Surrogate-model predictions

{"compound": "α-aluminium oxide", "system": "complex formed by Na on the Al site and Zr on the Al site", "method": "ML-HSE06", "remark": "shallow levels aren't counted", "transition level above valence band (-1/-2) [eV]": 7.09}
{"compound": "diamond cubic elemental silicon", "space_group": "#227", "system": "complex formed by interstitial Cl and interstitial Ni", "method": "estimated HSE06", "remark": "shallow levels aren't counted", "transition level above valence band (+1/0) [eV]": 1.02}
{"compound": "wurtzite aluminium nitride", "system": "complex formed by Cd on the Al site and interstitial H", "method": "ML-predicted HSE06", "remark": "shallow levels aren't counted", "transition level above valence band (0/-2) [eV]": 4.01}
{"compound": "monoclinic HfO2", "space_group": "P21/c", "system": "Ta on Hf's site next to interstitial Mn", "method": "ML-predicted HSE06", "binding energy (positive if they attract) (Ta_Hf(0) + Mn_i(-1) → Ta_Hf–Mn_i(-1)) [eV]": 0.47}
{"compound": "monoclinic zirconium oxide", "system": "complex formed by Mo on the Zr site and interstitial C", "method": "ML-estimated HSE06", "binding energy (positive if they attract) (Mo_Zr(-1) + C_i(-2) → Mo_Zr–C_i(-3)) [eV]": 0.44}
{"compound": "GaN", "space_group": "P63mc", "system": "Se migration by the interstitial mechanism, wurtzite, charge +2", "method": "ML-estimated r2SCAN", "migration barrier [eV]": 1.12}
{"compound": "hafnium orthosilicate (HfSiO₄)", "space_group": "#141", "system": "complex formed by C on the O site and antisite O on the Hf sublattice", "method": "surrogate HSE06", "binding energy (positive if they attract) (between neutral defects) [eV]": 4.82}
{"compound": "4H-carborundum", "system": "complex formed by a vacancy on the C sublattice and interstitial F", "method": "ML-estimated HSE06", "remark": "shallow levels aren't counted", "transition level above valence band (+2/+1) [eV]": 0.5}
{"compound": "zinc telluride (ZnTe)", "space_group": "#216", "system": "vacancy-mediated C diffusion on the Te sublattice, zinc-blende, doubly negative", "method": "ML-HSE06", "migration barrier [eV]": 2.26}
{"compound": "lanthanum aluminum oxide (LaAlO₃)", "space_group": "#167", "system": "interstitial vanadium diffusion, rhombohedral, triply positive", "method": "ML-predicted HSE06", "migration barrier [eV]": 1.66}
{"compound": "α-quartz silicon dioxide", "system": "complex formed by Li on the Si site and interstitial Cu", "method": "surrogate HSE06", "remark": "shallow levels aren't counted", "transition level above valence band (0/-1) [eV]": 2.99}
{"compound": "cubic indium(III) phosphide", "space_group": "#216", "system": "complex formed by Ca on the In site and interstitial Cr", "method": "ML-estimated HSE06", "remark": "shallow levels aren't counted", "transition level above valence band (+1/0) [eV]": 0.8}
{"compound": "2H-tungsten disulphide", "space_group": "#194", "system": "complex formed by Mo on the W site and antisite W on the S sublattice", "method": "estimated HSE06", "remark": "shallow levels aren't counted", "transition level below conduction band (0/-1) [eV]": 0.38}
{"compound": "ZB gallium(III) arsenide", "system": "complex formed by Ca on the Ga site and Si on the As site", "method": "ML-estimated HSE06", "binding energy (positive if they attract) (Ca_Ga(-1) + Si_As(-1) → Ca_Ga–Si_As(-2)) [eV]": -0.67}
{"compound": "yttrium(III) oxide (Y₂O₃)", "space_group": "#206", "system": "interstitial S (Sᵢ) diffusion, bixbyite, doubly positive", "method": "ML-predicted r2SCAN", "migration barrier [eV]": 1.55}
{"compound": "carbon (C)", "space_group": "#227", "system": "complex formed by interstitial N and interstitial Ni", "method": "surrogate HSE06", "remark": "shallow levels aren't counted", "transition level above valence band (+1/0) [eV]": 1.91}